Machine-learning estimates, not calculations

[ML-r2SCAN+rVV10] NbN(101̄0) (P6̄m2) on NdCd(111) (Pm3̄m): work of separation = 2.14 J/m²
[ML-r2SCAN+rVV10] TaSb₂(101̄) (C2/m) on Ca₂Ge(100) (Pnma) (remark: this method failed a lab check: work of separation): work of separation = 1.3 J/m²
[ML-r2SCAN+rVV10] Pt(100) (Fm3̄m) on W₂C(101) (Pbcn): work of separation = 5.26 J/m²
[ML-r2SCAN+rVV10] Ti₅Si₃(0001) (P6₃/mcm) on GeSb₂Te₄(0001) (R3̄m) (remark: this method failed a lab check: work of separation): work of separation = 2.13 J/m²
[ML-r2SCAN+rVV10] Pm-3m YAg(100) on Fm-3m SnTe(100) (remark: this method failed a lab check: work of separation): work of separation = 2.17 J/m²
[ML-r2SCAN+rVV10] ZrS₃(001) (P2₁/m) on BeSiN₂(010) (Pna2₁): work of separation = 0.31 J/m²
[ML-r2SCAN+rVV10] Ag₂GeS₃(100) (Cmc2₁) on GdVO₄(100) (I4₁/amd): work of separation = 0.34 J/m²
[ML-r2SCAN+rVV10] CaAg(010) (Cmcm) on AgAlSe₂(101) (I4̄2d) (remark: this method failed a lab check: work of separation): work of separation = 1.32 J/m²